Crystal & Functional & Interface energy [J/m²] \\
\hline
interface between HfIr$_{3}$ and ZnO(0001) & ML-r²SCAN & -0.52 \\
TiCr2 on GaSb(110) & ML-r²SCAN & 0.56 \\
interface between CuS$_{2}$ and 6H-SiC(0001) & ML-r²SCAN & 0.86 \\
HfPt3 on 3C-SiC(110) & ML-r²SCAN & 1.90 \\